Estimates, from a fitted model

Columns: ML-estimated energy gap [electron volts]; ML-estimated volume per atom V₀ [Å³ per atom]; ML-estimated enthalpy of formation [eV/atom]; ML-estimated Young's modulus [GPa]; ML-estimated bulk modulus [GPa]
Li0.02Zn0.98O = 3.29 12.02 -1.8 114 139
Ba0.15Ga4Pb0.85S7 = 3.01 22.8 -0.9 56 41.0
YCuNSe = 1.31 16.80 -1.2 113 96
Rb5P5Se12 [P-4] = 2.11 30.9 -0.69 17.1 13.4
Sr2AlBrN2 = 2.95 20.4 -1.5 82 64
LaBr0.92N0.08O = 4.92 21.1 -3.3 78 56
Ga0.9Sb1.1Se0.006 = 0.59 28.7 -0.19 75 56
Pb2MnNa2(SeO)2 = 1.30 20.5 -1.2 54 41.9
Er3Mg0.35Cd0.15SiS7 = 2.75 20.7 -1.8 87 75
Ba2FeTi2O7 = 2.04 14.46 -3.1 117 104
Na2MnGe0.6As1.4Se6 [I4/mcm] = 1.65 26.1 -0.63 28.9 22.9
Ba0.5Sr0.5Cd2P2 = 1.36 24.5 -0.71 84 55
Ba7Ti(BO3)6 = 3.72 14.57 -3.1 82 64
Tl1.2Ag0.8CdGeTe4 = 0.67 30.6 -0.27 28.8 26.6
RbSrAsO4 [Pnma] = 5.37 16.26 -2.4 71 54
Hf0.98Ti0.02O2 = 5.12 11.40 -3.9 271 194